Surrogate-model predictions

crystal, method, remark, work of separation [J/m²]
P63/mmc Ti(10-10) on C2/m CoGe(001), estimated r2SCAN+rVV10, -, 5
AlInP2(001) (P-4m2) [zincblende (100)] deposited on ZnCN2(100) (I-42d), estimated r2SCAN+rVV10, -, 0.69
ZrTe(11-20) (P-6m2) deposited on MgAg(100) (Pm-3m), estimated r2SCAN+rVV10, -, 1.39
V6Si5(110) (Ibam) deposited on Mg2SiO4(100) (Pnma), estimated r2SCAN+rVV10, this method failed a lab check: work of separation, 0.77
NbB2(10-11) (P6/mmm) deposited on Ni(110) (Fm-3m), estimated r2SCAN+rVV10, -, 3.64
VB2(10-12) (P6/mmm) deposited on Ag2SiS3(001) (P21/c), estimated r2SCAN+rVV10, this method failed a lab check: work of separation, 2
Ni3Ge(100) (Pm-3m) deposited on Co2B(110) (I4/mcm), estimated r2SCAN+rVV10, -, 4.74
Pt(111) (Fm-3m) deposited on RhF3(0001) (R-3c), estimated r2SCAN+rVV10, this method failed a lab check: work of separation, 1.9
Fe(110)/YSi(010) (CrB type) stack, estimated r2SCAN+rVV10, "this method has passed no lab check, and failed one on pairs that react", 2.67
CuAl(001) (C2/m) deposited on SrTiO3(100) (Pm-3m), estimated r2SCAN+rVV10, this method failed a lab check: work of separation, 2.14
SrTiN2(001) (P4/nmm) deposited on Ba3GeO(010) (Pnma), estimated r2SCAN+rVV10, -, 0.65
Hf3AlN(010) (Cmcm) deposited on YF3(010) (Pnma), estimated r2SCAN+rVV10, this method failed a lab check: work of separation, 1.05
CaBr2(010) (Pnnm) deposited on TiO2(110) (P42/mnm), estimated r2SCAN+rVV10, -, 0.83
IrSi(101) (Pnma) deposited on Ca3BN3(110) (P4/mmm), estimated r2SCAN+rVV10, this method failed a lab check: work of separation, 1.93
Cmce Ga(001) on Pmmn CrSBr(001), estimated r2SCAN+rVV10, this method failed a lab check: work of separation, 0.3
Tl(0001) (P63/mmc) deposited on NaInSe2(10-14) (R-3m), estimated r2SCAN+rVV10, this method failed a lab check: work of separation, 0.47
AuSn4(010) (Ccce) deposited on TaC(100) (Fm-3m), estimated r2SCAN+rVV10, -, 1.36
C(110) (Fd-3m) deposited on RbN3(001) (I4/mcm), estimated r2SCAN+rVV10, -, 1.28
TiC(100) (Fm-3m) deposited on Sc3InN(110) (Pm-3m), estimated r2SCAN+rVV10, -, 1.96
I-43d Y2C3(100) on Fm-3m PbS(100), estimated r2SCAN+rVV10, this method failed a lab check: work of separation, 1.72
Ga2O3(100) (C2/m) deposited on Al4CO4(010) (Cmc21), estimated r2SCAN+rVV10, -, 0.89
Pm-3m NbRh3(110) on R-3m AgInO2(01-12), estimated r2SCAN+rVV10, this method failed a lab check: work of separation, 2.49
B(10-11) (R-3m) deposited on OsP2(010) (Pnnm), estimated r2SCAN+rVV10, -, 3.74
Fd-3m NdMg2(111) on Pmmn Cu3Al(100), estimated r2SCAN+rVV10, -, 2.4